Estimated by a model fitted to DFT

Sn(100) on Ta-ended Ta2N(10−11) (ε-Fe2N structure) by ML-estimated r²SCAN+rVV10 (remark: this method has passed no lab check, and failed one on pairs that react) -> ideal work of separation 3.18 J/m2
cuprite Cu2O (111)/trigonal Mg3Nb6O11 (0001) stack by ML-estimated r²SCAN+rVV10 -> ideal work of separation 1.58 J/m2
tetragonal BaNb7O9 (001)/fcc Al (100) stack by ML-estimated r²SCAN+rVV10 -> ideal work of separation 1.15 J/m2
cubic ZrRh3 (100)/monoclinic NdS2 (100) stack by ML-estimated r²SCAN+rVV10 (remark: this method failed a lab check: work of separation) -> ideal work of separation 2.91 J/m2
fcc Ag (100)/A15 Nb3Au (110) stack by ML-estimated r²SCAN+rVV10 -> ideal work of separation 2.93 J/m2
cubic Cu3Au (100)/fcc Ag (100) stack by ML-estimated r²SCAN+rVV10 -> ideal work of separation 2.81 J/m2
rhombohedral Al2O3 (0001)/cubic Li2Te (111) stack by ML-estimated r²SCAN+rVV10 -> ideal work of separation 1.99 J/m2
1T'-MoTe2 (001)/wurtz-stannite AgCd2GaS4 (110) stack by ML-estimated r²SCAN+rVV10 (remark: this method failed a lab check: work of separation) -> ideal work of separation 0.27 J/m2
Au (001) on a Ni2Si (210) substrate by ML-estimated r²SCAN+rVV10 (remark: this method has passed no lab check, and failed one on pairs that react) -> ideal work of separation 2.89 J/m2
fcc Ag (100)/monoclinic In2Ge2O7 (010) stack by ML-estimated r²SCAN+rVV10 (remark: this method failed a lab check: work of separation) -> ideal work of separation 1.27 J/m2
tetragonal HfH2 (112)/trigonal Co2AlSi2 (0001) stack by ML-estimated r²SCAN+rVV10 -> ideal work of separation 2.63 J/m2
cubic Nb3Al2C (100)/rhombohedral BaSnF6 (01-12) stack by ML-estimated r²SCAN+rVV10 (remark: this method failed a lab check: work of separation) -> ideal work of separation 1.41 J/m2
I4/mmm TiAl3(101) on Pm-3m YZn(110) by ML-estimated r²SCAN+rVV10 -> ideal work of separation 2.81 J/m2
CaCu5-type YCo5 (10-10)/fcc Ni (100) stack by ML-estimated r²SCAN+rVV10 -> ideal work of separation 3.79 J/m2
Im-3m W(110) on Pnma SrNbO3(101) by ML-estimated r²SCAN+rVV10 -> ideal work of separation 2.75 J/m2
P2/c ScTaO4(110) on Ia-3 Tm2O3(110) by ML-estimated r²SCAN+rVV10 -> ideal work of separation 2.39 J/m2